hexagonal Sc3CrAl3Si2 [P-62m, #189] was studied in ML-r2SCAN, where its absorption of a small sphere in water (700 to 1350 nm) equals 3.99 μm²/μm³.

AuNiSb2 [Cmcm] was studied in ML-r²SCAN+rVV10, where its absorption of a small sphere in water (700 to 1350 nm) equals 3.91 μm²/μm³.

Within ML-r2SCAN, rhombohedral Dy2PdZn16 [R3m, #160] is found to have an absorption of a small sphere in water (700 to 1350 nm) of 4.57 μm²/μm³.

hexagonal Mg14ZnHf [P-6m2, #187] was studied in ML-r2SCAN, where its absorption of a small sphere in water (700 to 1350 nm) equals 2.12 μm²/μm³.

monoclinic Y6Mg3Ga3Cu2Sn2Rh2 [Cm, #8] was studied in ML-r2SCAN, where its absorption of a small sphere in water (700 to 1350 nm) equals 5.44 μm²/μm³.

Within ML-r2SCAN, rhombohedral Y2Cu6SnP [R-3m, #166] is found to have an absorption of a small sphere in water (700 to 1350 nm) of 5.58 μm²/μm³.

Within ML-r2SCAN, Ta2VPd8 [C2/m] is found to have an absorption of a small sphere in water (700 to 1350 nm) of 3.79 μm²/μm³.

Mg2FeIr [Cmcm] was studied in ML-r2SCAN, where its absorption of a small sphere in water (700 to 1350 nm) equals 4.43 μm²/μm³.

Within ML-r2SCAN, Rh3Cu2In8 [Cmmm] is found to have an absorption of a small sphere in water (700 to 1350 nm) of 4.87 μm²/μm³.

Within ML-r2SCAN, cubic Mn2LaAl [Fm-3m, #225] is found to have an absorption of a small sphere in water (700 to 1350 nm) of 5.25 μm²/μm³.

orthorhombic YbCrGe2 [Immm, #71] was studied in ML-r2SCAN, where its absorption of a small sphere in water (700 to 1350 nm) equals 5.50 μm²/μm³.

Within ML-r2SCAN, trigonal CaNi2In9 [P3m1, #156] is found to have an absorption of a small sphere in water (700 to 1350 nm) of 2.73 μm²/μm³.

tetragonal Y2PdPt4Ge3 [P-4m2, #115] was studied in ML-r2SCAN, where its absorption of a small sphere in water (700 to 1350 nm) equals 6.58 μm²/μm³.

Zn3Cu2Ga [P4/mmm] was studied in ML-r2SCAN, where its absorption of a small sphere in water (700 to 1350 nm) equals 1.69 μm²/μm³.

Within ML-r2SCAN, tetragonal Mg2Pd9Sn [I4mm, #107] is found to have an absorption of a small sphere in water (700 to 1350 nm) of 4.29 μm²/μm³.

Within ML-r2SCAN, monoclinic MgAgGa11 [C2/m, #12] is found to have an absorption of a small sphere in water (700 to 1350 nm) of 1.18 μm²/μm³.

Pd4In3Pb [P4/mmm] was studied in ML-r2SCAN, where its absorption of a small sphere in water (700 to 1350 nm) equals 4.82 μm²/μm³.

Within ML-r2SCAN, Cu4Ga2Ge [Cmmm] is found to have an absorption of a small sphere in water (700 to 1350 nm) of 2.57 μm²/μm³.

monoclinic Ru5Al [P21/m, #11] was studied in ML-r2SCAN, where its absorption of a small sphere in water (700 to 1350 nm) equals 2.26 μm²/μm³.

rhombohedral Ba2PtIrZn6 [R-3m, #166] was studied in ML-r2SCAN, where its absorption of a small sphere in water (700 to 1350 nm) equals 9.4 μm²/μm³.

monoclinic SrCu2Si2 [Pm, #6] was studied in ML-r2SCAN, where its absorption of a small sphere in water (700 to 1350 nm) equals 8.59 μm²/μm³.

Within ML-r2SCAN, La3Pd4Al7 [C2/m] is found to have an absorption of a small sphere in water (700 to 1350 nm) of 4.35 μm²/μm³.

hexagonal Ca6SnZn5 [P-62m, #189] was studied in ML-r2SCAN, where its absorption of a small sphere in water (700 to 1350 nm) equals 5.99 μm²/μm³.

cubic TaHg [Pm-3m, #221] was studied in ML-r2SCAN, where its absorption of a small sphere in water (700 to 1350 nm) equals 5.55 μm²/μm³.

Within ML-r2SCAN, TiNi6Fe5 [P2/m] is found to have an absorption of a small sphere in water (700 to 1350 nm) of 3.98 μm²/μm³.

Within ML-r2SCAN, monoclinic SrMg3In2 [C2/m, #12] is found to have an absorption of a small sphere in water (700 to 1350 nm) of 4.76 μm²/μm³.

tetragonal V3Be2 [I4/mmm, #139] was studied in ML-r2SCAN, where its absorption of a small sphere in water (700 to 1350 nm) equals 4.61 μm²/μm³.

Within ML-r2SCAN, Y3Cr2Bi3 [Pbam] is found to have an absorption of a small sphere in water (700 to 1350 nm) of 5.19 μm²/μm³.

Within ML-r2SCAN, orthorhombic MgRuAg2 [Cmcm, #63] is found to have an absorption of a small sphere in water (700 to 1350 nm) of 4.21 μm²/μm³.

Within ML-r2SCAN, Mn2MoSi [P3m1] is found to have an absorption of a small sphere in water (700 to 1350 nm) of 3.48 μm²/μm³.

rhombohedral Ga6NiRh [R-3m, #166] was studied in ML-r2SCAN, where its absorption of a small sphere in water (700 to 1350 nm) equals 5.04 μm²/μm³.

orthorhombic Ta3Rh4Cu [Pmma, #51] was studied in ML-r2SCAN, where its absorption of a small sphere in water (700 to 1350 nm) equals 3.77 μm²/μm³.